Machine-learning estimates for possibly hypothetical materials (not simulated directly)

ML-r²SCAN and r²SCAN+rVV10 run on InSbS in C2/m finished: static permittivity = 11.0
ML-r²SCAN and r²SCAN+rVV10 run on Sr2La2ThMgP2Se5 in P4/mmm finished: static permittivity = 23.8
ML-r²SCAN+U and HSE06 run on NiSeO4·H2O in C2/c finished: static permittivity = 6.00
ML-r²SCAN and r²SCAN+rVV10 run on SnCa4GeS8 in P2 finished: static permittivity = 13.8
ML-r²SCANh run on Sc2Ga2CaO7 in Cmcm finished: static permittivity = 17.1
ML-r2SCAN meta-GGA run on Mg2Li2RbF7 in I4/mmm finished: static permittivity = 7.6
ML-r²SCAN and r²SCAN+rVV10 run on C7H5NO4 in Pc finished: static permittivity = 4.35
ML-r²SCAN+U run on CaNiPt2O6 in Cmmm finished: static permittivity = 11.7
ML-r²SCAN+U and HSE06 run on Ni3Rb4F10 in Cmce finished: static permittivity = 6.13
ML-r²SCAN+U, with HSE06's ε∞ run on OsLi5O6 in C2/m finished: static permittivity = 21.9
ML-r2SCAN meta-GGA run on Bi2IrRhZr2 in Pm finished: static permittivity = 25.0
ML-r2SCAN meta-GGA run on Sr4Ni3F14 in P-62m finished: static permittivity = 9.2
ML-r²SCAN and r²SCAN+rVV10 run on RbLaBaTe2Se in Cmcm finished: static permittivity = 12.0
ML-r²SCAN and HSE06 run on In3Cu3O8 in P2_1/c finished: static permittivity = 12.7
ML-r2SCAN meta-GGA run on NaGaO2 in R-3m finished: static permittivity = 10.2
ML-r2SCAN meta-GGA run on AuAsO4 in C2/c finished: static permittivity = 5.89
ML-r2SCAN meta-GGA run on SrCaSi2N4 in P4/nmm finished: static permittivity = 14.7
ML-r²SCAN+U, with HSE06's ε∞ run on VMn2O6 in C2/c finished: static permittivity = 12.6
ML-r2SCAN meta-GGA run on HfGe2N4 in Pnma finished: static permittivity = 17.8
ML-r2SCAN meta-GGA run on Zr2NaK3O6 in C2/m finished: static permittivity = 14.3
ML-r²SCAN+U and HSE06 run on Sm2SbVO6 in C2/c finished: static permittivity = 20.5
ML-r²SCAN and r²SCAN+rVV10 run on C4H8NbNaO4 in C2/c finished: static permittivity = 4.54
ML-r²SCAN and r²SCAN+rVV10 run on Ga3NaK2Te6 in P1 finished: static permittivity = 10.4
ML-HSE06 hybrid DFT run on Pb3W2O9 in R-3c finished: static permittivity = 42.4